Surrogate-model predictions

Q: What does ML-predicted HSE06 give for the Zn vacancy and Mg occupying one Zn site on neighbouring sites in zinc-blende ZnTe (remark: shallow levels aren't counted)?
A: The transition level above valence band (0/-1) is 0.34 eV.

Task: estimate the surrogate HSE06 result for interstitial Li with As at a site normally held by O as its nearest neighbour in MgO [Fm-3m] (remark: shallow levels aren't counted).
Answer: thermodynamic +2/+1 level above the valence band 1.83 eV

Q: What does ML-predicted HSE06 give for the nearest-neighbour pair of a single N atom replacing Si and S at a site normally held by O in orthorhombic Si2N2O (remark: shallow levels aren't counted)?
A: The transition level for +2/+1 relative to the VBM is 0.16 eV.

Task: estimate the ML-HSE06 result for the C_O-Si_Ge complex in quartz-type GeO2 (remark: shallow levels aren't counted).
Answer: ε(+3/+2) − E_V 0.9 eV

Q: What does ML-HSE06 give for Si on O's site next to interstitial Cr in β-Ga2O3 [C2/m] (remark: shallow levels aren't counted)?
A: The ε(+6/+4) above the valence band maximum is 1.51 eV.

Task: estimate the ML-estimated HSE06 result for the Ba_Hf-Mo_Hf pair in monoclinic HfO2 (remark: shallow levels aren't counted).
Answer: ε(+1/0) above the valence band maximum 1.03 eV

Q: What does surrogate HSE06 give for Ba at a site normally held by Hf directly beside W at a site normally held by Zr in HfZrO4 [Pc] (an ordered alloy) (remark: shallow levels aren't counted)?
A: The ε(+2/0) above the valence band maximum is 1.14 eV.

Q: What does ML-estimated HSE06 give for W on the In sublattice paired with an interstitial N atom at nearest-neighbour distance in bixbyite In2O3 [Ia-3] (remark: shallow levels aren't counted)?
A: The thermodynamic charge transition level (+4/+2) from the valence band is 0.57 eV.

Task: estimate the ML-estimated HSE06 result for a Fe_Al substitution beside substitutional F on the O sublattice in alpha-Al2O3 [R-3c] (remark: shallow levels aren't counted).
Answer: transition level above valence band (-1/-2) 7.58 eV

Q: What does surrogate HSE06 give for Zn at a Ca site beside S at a F site in fluorite CaF2 (remark: shallow levels aren't counted)?
A: The (0/-1) level measured from the valence band maximum is 4.46 eV.

Task: estimate the surrogate HSE06 result for a nearest-neighbor pair of a Zn_Al substitution and Sb in place of one Al atom in wurtzite AlN (remark: shallow levels aren't counted).
Answer: +1/-1 ionization level above the VBM 4.09 eV

Task: estimate the estimated HSE06 result for a missing Ge atom paired with a Mn interstitial in germanium (remark: shallow levels aren't counted).
Answer: thermodynamic charge transition level (-1/-2) from the valence band 0.66 eV

Q: What does estimated HSE06 give for interstitial Na next to the K_C substitutional defect in 4H-SiC (remark: shallow levels aren't counted)?
A: The transition level above valence band (-1/-2) is 2.01 eV.

Task: estimate the estimated HSE06 result for a nearest-neighbor pair of substitutional Re on the Ga sublattice and Mo in place of one Ga atom in wurtzite GaN [P63mc] (remark: shallow levels aren't counted).
Answer: +3/+2 charge-state transition energy above the VBM 1.01 eV

Q: What does estimated HSE06 give for vanadium at an interstitial site adjacent to Cr at an interstitial site in 2H-WSe2 [P6_3/mmc] (remark: shallow levels aren't counted)?
A: The charge-state transition level (+3/+2) referenced to the VBM is 0.37 eV.

Q: What does estimated HSE06 give for Mo on Ti's site next to interstitial vanadium (V, which isn't a vacancy) in rutile TiO2 [P42/mnm] (remark: shallow levels aren't counted)?
A: The (+3/+4) level relative to the valence band maximum is 2.11 eV.

Q: What does ML-predicted HSE06 give for Au on C's site next to Si on C's site in cubic diamond (C) (remark: shallow levels aren't counted)?
A: The thermodynamic charge transition level (+1/0) from the valence band is 1.04 eV.

Q: What does ML-estimated HSE06 give for a complex of the Zn-on-Si substitution and Zr substituting for Si at nearest-neighbour separation in alpha-quartz SiO2 (remark: shallow levels aren't counted)?
A: The -1/-2 level, VBM-referenced is 3.1 eV.

Q: What does surrogate HSE06 give for the Ga_Zn-Fe_i complex in crystalline InGaZnO4, with Ga and Zn ordered in rows (remark: shallow levels aren't counted)?
A: The position of the +2/+1 level above the VBM is 2.27 eV.

Q: What does surrogate HSE06 give for Sr occupying one Y site and a single P atom replacing O on neighbouring sites in cubic Y2O3 [Ia-3] (remark: shallow levels aren't counted)?
A: The -1/-2 level relative to the VBM is 3.18 eV.

Task: estimate the surrogate HSE06 result for the La_Al substitutional defect next to one Ti atom in place of a host Al atom in B3 AlAs (remark: shallow levels aren't counted).
Answer: energy of the +1/0 transition above the valence band top 1.08 eV

Task: estimate the ML-predicted HSE06 result for a complex of Sb at a Zr site and a N atom at an interstitial site in monoclinic ZrO2 [P21/c] (remark: shallow levels aren't counted).
Answer: transition level above valence band (+2/0) 2.3 eV

Task: estimate the surrogate HSE06 result for one Ti atom in place of a host Hf atom and Ge on the Hf sublattice on neighbouring sites in hafnon, HfSiO4 (remark: shallow levels aren't counted).
Answer: -1/-3 ionization level above the VBM 5.09 eV

Task: estimate the surrogate HSE06 result for the Zn_Si-Zn_Si pair in β-Si3N4 [P63/m] (remark: shallow levels aren't counted).
Answer: -1/-2 charge-state transition energy above the VBM 1.27 eV

Q: What does estimated HSE06 give for Co at an interstitial site paired with one Si atom in place of a host Ga atom at nearest-neighbour distance in zinc-blende GaAs [F-43m] (remark: shallow levels aren't counted)?
A: The ε(+2/0) above the valence band maximum is 1.26 eV.

Task: estimate the estimated HSE06 result for the 1NN complex of substitutional Cd on the B site with one B atom in an interstitial position in h-BN [P63/mmc] (remark: shallow levels aren't counted).
Answer: transition level above valence band (+2/+1) 0.33 eV

Q: What does ML-HSE06 give for Mg substituting for Si in the first coordination shell of a single Co interstitial in c-Si (remark: shallow levels aren't counted)?
A: The ε(0/-1) − E_V is 0.44 eV.

Q: What does ML-predicted HSE06 give for As on the Si sublattice directly beside the Fe-on-Ge substitution in SiGe, ordered as zinc blende (the real alloy is random) (remark: shallow levels aren't counted)?
A: The E(+1/0) − E_VBM is 1.05 eV.

Task: estimate the surrogate HSE06 result for a nearest-neighbor pair of Y in place of one Mo atom and Na replacing a Mo atom in bulk 2H-MoS2 (remark: shallow levels aren't counted).
Answer: position of the 0/-1 level above the VBM 0.02 eV

Q: What does ML-HSE06 give for a nearest-neighbor pair of a Ni interstitial and substitutional Y on the Zn sublattice in wurtzite ZnO [P63mc] (remark: shallow levels aren't counted)?
A: The transition level above valence band (+2/+1) is 1.67 eV.

Task: estimate the ML-predicted HSE06 result for As on Sn's site next to interstitial F in tetragonal rutile SnO2 (remark: shallow levels aren't counted).
Answer: +1/0 level, VBM-referenced 0.67 eV

Task: estimate the ML-HSE06 result for a complex of O substituting for S and an Y_Zn substitution in cubic ZnS (remark: shallow levels aren't counted).
Answer: ε(+1/-1) above the valence band maximum 3.12 eV